amorphous Ta10Se51Te39; ML-r²SCAN (remark: a learned potential made the glass); static dielectric constant: 22.3